Predictions of a model fitted to DFT for possibly hypothetical materials (not calculations).

ML-r²SCAN gives orthorhombic GaRhS3 [Pnma, No. 62] an elastic constant C44 of 25.4 GPa.